Values estimated by a neural network for real and hypothetical materials (not first-principles results):

Compound & Space group & Theory & net spin moment [μ_B/atom] \\
\hline
Sc2RuZn4 & P4/nmm, no. 129 & ML-r2SCAN meta-GGA & 0.000 \\
Au3CAl & Cmcm & ML-r2SCAN+rVV10 & 0.000 \\
FeCuB & Ima2, no. 46 & ML-r2SCAN meta-GGA & 0.006 \\
Sr3MgTa2O9 & P-3m1, no. 164 & ML-r2SCAN+rVV10 & 0.000 \\